These calculated values have been blurred a little, so none is exact

Crystal  System  Functional  Remark  Result
β-Ga2O3  F-on-O substitution in the first coordination shell of a single Fe atom replacing Ga  approximate HSE06  -  complex binding energy with E_F at the host's own trapped hole's level -0.3 eV
4H-SiC  1NN complex of C at an interstitial site with the Mg_Si substitutional defect  approximate HSE06  Mg_Si–C_i(+2) can rearrange into a lower defect; Mg_Si–C_i can rearrange into a lower defect  pair binding energy (Mg_Si(0) + C_i(+2) → Mg_Si–C_i(+2)) 2.54 eV